Machine-learning estimates, not calculations

With ML-HSE06, we obtain for the O_P substitutional defect as a nearest neighbour of Li on the Ga sublattice in zinc-blende GaP (remark: shallow levels aren't counted) a E(0/-1) − E_VBM of 0.2 eV.
With ML-HSE06, we obtain for N occupying one O site paired with an empty Cu lattice site at nearest-neighbour distance in Cu2O (Pn-3m) (remark: shallow levels aren't counted) a position of the +1/0 level above the VBM of 0.59 eV.
With estimated HSE06, we obtain for a complex of Ba substituting for B and a C atom occupying a N site in h-BN (remark: shallow levels aren't counted) a thermodynamic charge transition level (+1/0) from the valence band of 1.29 eV.
With surrogate HSE06, we obtain for the F_O-Si_O complex in anatase TiO2 (I41/amd) (remark: shallow levels aren't counted) a transition level above valence band (+1/0) of 3.11 eV.
Calculations on As substituting for Al paired with a Na interstitial in alpha-Al2O3 (R-3c) with ML-estimated HSE06 (remark: shallow levels aren't counted) yield a -1/-2 charge-state transition energy above the VBM of 7.49 eV.
Calculations on substitutional Be on the Hf site next to Na occupying one Hf site in monoclinic HfO2 with estimated HSE06 (remark: shallow levels aren't counted) yield a transition level above valence band (-2/-3) of 1.8 eV.
Calculations on substitutional hafnium on the silicon sublattice beside substitutional calcium on the silicon sublattice in alpha-quartz SiO2 (P3221) with ML-predicted HSE06 (remark: shallow levels aren't counted) yield a +1/0 ionization level above the VBM of 0.67 eV.
Calculations on the 1NN complex of the F interstitial with N occupying one As site in c-BAs with estimated HSE06 (remark: shallow levels aren't counted) yield a position of the +1/-1 level above the VBM of 0.58 eV.
With estimated HSE06, we obtain for the W_Zr substitutional defect adjacent to substitutional Na on the Zr site in monoclinic ZrO2 (remark: shallow levels aren't counted) a location of ε(-2/-3) above the valence band edge of 4.22 eV.
With ML-HSE06, we obtain for the C_Ca-Na_Ca pair in CaF2 (Fm-3m) (remark: shallow levels aren't counted) a -3/-4 thermodynamic level (from VBM) of 8.35 eV.
With ML-HSE06, we obtain for the nearest-neighbour pair of Ag substituting for Ge and a single Pt atom replacing Ge in Ge-I (remark: shallow levels aren't counted) a thermodynamic charge transition level (-1/-2) from the valence band of 0.65 eV.
Calculations on As on In's site next to interstitial Fe in zinc-blende InP with ML-predicted HSE06 (remark: shallow levels aren't counted) yield a +1/0 thermodynamic level (from VBM) of 1.04 eV.